Compound	Symmetry	System	Theory	Remark	Result
TaRuP	F-43m	temperature: 300	ML-r2SCAN	-	directionally averaged lattice thermal conductivity κl at 300 K for a monoisotopic composition (Peierls–Boltzmann equation, r2SCAN) 40 W m-1 K-1
CoNb2S6	P-1, triclinic	-	ML-r2SCAN	-	ΔEf -0.91 eV atom⁻¹
CuCrSnS4	Imma, orthorhombic	-	ML-HSE06 with spin-orbit coupling where it matters, averaged at 300 K, over all directions	-	average hole effective mass (HSE06) 1.00 mₑ
ScAlP	P-31c, trigonal	-	ML-r²SCAN+rVV10	-	shear modulus μ 58 GPa
(201) TiV2Ga2 surface	P4/mbm, tetragonal	-	ML-r2SCAN	-	WF 4.45 eV
GaAs1−xPx (x = 0.25)–AlAs1−xPx (x = 0.3125) heterointerface on GaAs(001)	-	-	ML-HSE06 with spin–orbit coupling	this method failed a lab check	valence band step from the second layer to the first layer 0.62 eV
Mg2Ti3Pt23	P4mm, tetragonal	-	ML-r2SCAN	-	estimated energy band gap 0.00 eV
β-Al1.25In0.5Ga0.25O3–β-AlInxGa1−xO3 (x = 0.25) heterointerface on β-Al0.25Ga1.75O3(001)	-	-	an ML model of a dielectric-dependent hybrid with spin–orbit coupling	this method failed a lab check	valence band step from the second layer to the first layer 0.05 eV
1L-BiOBr supported on Bi(0001)	-	-	ML-r²SCAN+rVV10	-	unrelaxed work of adhesion 0.27 J/m^2
Ba2SiP2N6	P63/mmc, hexagonal	-	ML-HSE06 with spin-orbit coupling where it matters, averaged at 300 K, over all directions	-	average hole effective mass (HSE06) 0.92 mₑ
Y3Bi2Sb4IO12F2	P-1, triclinic	-	ML-HSE06	-	high-frequency dielectric constant ε∞ 4.69
YSI	P-3m1	(0001) surface	ML-r²SCAN+rVV10	-	valence band maximum below the vacuum level 6.64 eV
a-SiLaScON (31.7 at.% Si, 3.3 at.% La, 1.5 at.% Sc, 49.6 at.% O and 14 at.% N)	-	-	an ML model of a learned potential	-	ρ 2.90 g cm⁻³
interface between Ru2Si and AlN(000-1)	-	-	ML-r2SCAN	-	specific interfacial energy 2.33 J/m^2
Tl2YNpSe4	P2/m, monoclinic	Fe on the Tl site (FeTl)	ML-HSE06	further charges may be stable	transition level ε(+/0) measured from the VBM 0.49 eV
CsSrSiS3(SH)	P21, monoclinic	(10-1) face	ML-r2SCAN	-	valence band maximum below the vacuum level 4.65 eV